Rough figures, taken from calculations and perturbed at random

approximate r2SCAN predicts that vacancy-assisted diffusion of substitutional vanadium on Ni sites in fluorite-type nickel disilicide [Fm-3m, no. 225] (remark: The search reached its limit of time before it had tried every likely hop, so a lower path is likelier than usual; The final single points moved r2SCAN's barrier by +0.37 eV, so it depends on the k-points, or on which electronic state a run finds; In r2SCAN the search met a form with two or more host atoms on other elements' sites, 2.4 eV under the path's top) has an Em (3D) of 3.44 eV. approximate HSE06 predicts that a complex of F on the C sublattice and P substituting for C at nearest-neighbour separation in 4H-SiC [P63mc] (remark: at or just beyond a band edge in HSE06) has a 0/-1 ionization level above the VBM of 3.23 eV. approximate r2SCAN gives Ti_Hf + V_Hf complex [-4] in HfO2 (monoclinic) a diffusion barrier (along [0 0 1]) of 2.11 eV. approximate HSE06 predicts that one N atom in place of a host O atom in the first coordination shell of the Na-on-Cu substitution in cuprite Cu2O has a binding energy of the complex formed via N_O(0) + Na_Cu(0) → N_O–Na_Cu(0) of -0.48 eV. approximate HSE06 gives a complex of substitutional C on the O site and the Si-on-Zr substitution at nearest-neighbour separation in monoclinic ZrO2 a (+3/+2) level measured from the valence band maximum of 2.57 eV. approximate HSE06 gives Si on In's site next to interstitial O in bixbyite In2O3 a charge-neutral pair binding energy of 0.86 eV. approximate HSE06 predicts that the Al-on-B substitution and the C_B substitutional defect side by side in bulk hexagonal BN (remark: some electrons of Al_B–C_B(-2) may be the host's own; the host may rearrange around Al_B–C_B(-2); some electrons of Al_B(-2) may be the host's own) has an energy lowering upon pairing, Al_B(-2) + C_B(0) → Al_B–C_B(-2) of 0.04 eV. approximate HSE06 gives a P atom occupying a Si site beside As in place of one Si atom in c-Si a complex binding energy, As_Si(+1) + P_Si(+1) + 2 e⁻ → As_Si–P_Si(0) of 0.47 eV. approximate HSE06 gives As on N's site next to Li on Ga's site in alpha-GaN (remark: As_N–Li_Ga can rearrange into a lower defect) a position of the -1/-2 level above the VBM of 2.16 eV. approximate HSE06 gives a nearest-neighbor pair of a hydrogen interstitial and a gallium atom occupying a silicon site in SiGe, ordered as zinc blende (the real alloy is random) an energy of the 0/-2 transition above the valence band top of 0.59 eV. approximate HSE06 gives an interstitial H atom adjacent to the F_i defect in InGaZnO4 [P2/m] (an ordered alloy) (remark: F_i can rearrange into a lower defect) a complex binding energy, F_i(-1) + H_i(+1) → F_i–H_i(0) of 0.72 eV. approximate HSE06 predicts that vacancy-assisted As on Te sites (with V_Te) [+1] in CdTe [F-43m] (zinc-blende) has a long-range migration barrier (in all three dimensions) of 1.81 eV.